Machine-learning estimates, not calculations

compound; symmetry; case; method; remark; result
alpha-Al2O3; R-3c; S_O–O_i complex; ML-DFT-HSE06; shallow levels aren't counted; transition level above valence band (+4/+3) 0.74 eV
3C-SiC; F-43m; titanium interstitial migration, singly positive; ML-DFT-HSE06; -; migration barrier 2.38 eV
monoclinic HfO2; -; V_O–Cu_i complex; estimated DFT-HSE06; -; binding energy (positive if they attract) (Fermi level at mid-gap) 0.26 eV